| Compound | Symmetry | Method | Imaginary part of the dielectric function at 633 nm |
|---|---|---|---|
| Y6Sc2Pb3NO7 | Cm | ML-r²SCAN | 4.7 |
| CaAc3Y4Al2Zn10 | P4/mmm | ML-r²SCAN | 22.6 |